{"formula": "C4H12Cl2NiO4", "sg": "P21/c", "xc": "ML-r2SCAN+rVV10 and HSE06", "high-frequency dielectric constant": 2.45}
{"formula": "Sr3La2(SeO3)6", "sg": "R-3c", "xc": "ML-r2SCAN+U and HSE06", "high-frequency dielectric constant": 3.10}
{"formula": "Cs4BaPb3As4O12", "sg": "P3", "xc": "ML-r2SCAN meta-GGA", "ε_elec from r2SCAN": 3.43}
{"formula": "SnGeVO6", "sg": "P4_2nm", "xc": "ML-r2SCAN+U and HSE06", "high-frequency dielectric constant": 4.99}
{"formula": "FeCoF6", "sg": "R-3", "xc": "ML-HSE06 hybrid DFT", "high-frequency dielectric constant": 2.81}
{"formula": "Pb2Tc3O8", "sg": "Cm", "xc": "ML-r2SCAN meta-GGA", "high-frequency dielectric constant": 9.5}
{"formula": "NaLi4Cl5", "sg": "P321", "xc": "ML-r2SCAN meta-GGA", "high-frequency dielectric constant": 2.54}
{"formula": "SrCaSn", "sg": "P4/nmm", "xc": "ML-r2SCAN meta-GGA", "ε_elec from r2SCAN": 12.5}
{"formula": "Sr2CuO2I2", "sg": "I4/mmm", "xc": "ML-r2SCAN meta-GGA", "high-frequency dielectric constant": 5.00}
{"formula": "PbS2O3", "sg": "P63cm", "xc": "ML-r2SCAN meta-GGA", "high-frequency dielectric constant": 4.18}
{"formula": "Si6B7P7H36", "sg": "P2", "xc": "ML-r2SCAN meta-GGA", "ε_elec from r2SCAN": 2.58}
{"formula": "La4CdO8", "sg": "P-1", "xc": "ML-r2SCAN meta-GGA", "ε_elec from r2SCAN": 4.38}
{"formula": "VPuO4", "sg": "P2_1/c", "xc": "ML-r2SCAN+U+rVV10 and HSE06", "high-frequency dielectric constant": 5.34}
{"formula": "Cs7O2I3", "sg": "Cmmm", "xc": "ML-r2SCAN meta-GGA", "high-frequency dielectric constant": 3.16}
{"formula": "CaSnTe2", "sg": "C2", "xc": "ML-r2SCAN+rVV10 and HSE06", "high-frequency dielectric constant": 14.2}
{"formula": "Cd9As2P4", "sg": "P-3m1", "xc": "ML-r2SCAN meta-GGA", "ε_elec from r2SCAN": 15.6}
{"formula": "ScNbN2", "sg": "P6_3/mmc", "xc": "ML-HSE06 hybrid DFT", "high-frequency dielectric constant": 15.1}
{"formula": "In2Be2FeSi2O10", "sg": "P2_1/c", "xc": "ML-r2SCAN+U and HSE06", "high-frequency dielectric constant": 3.28}
{"formula": "NaCaRhH6", "sg": "F-43m", "xc": "ML-HSE06 hybrid DFT", "high-frequency dielectric constant": 3.68}
{"formula": "Ge16TeS31", "sg": "R3m", "xc": "ML-r2SCAN meta-GGA", "ε_elec from r2SCAN": 7.44}
{"formula": "Ti6Ga9Ge2Au3O22", "sg": "Ibam", "xc": "ML-r2SCAN meta-GGA", "ε_elec from r2SCAN": 6.65}
{"formula": "Ba3CaGeN4", "sg": "C2", "xc": "ML-HSE06 hybrid DFT", "high-frequency dielectric constant": 5.80}
{"formula": "LaMg3Sb5Se6S6", "sg": "Cm", "xc": "ML-r2SCAN meta-GGA", "high-frequency dielectric constant": 8.9}
{"formula": "SrMgCr2O8", "sg": "P-3m1", "xc": "ML-r2SCAN meta-GGA", "high-frequency dielectric constant": 3.30}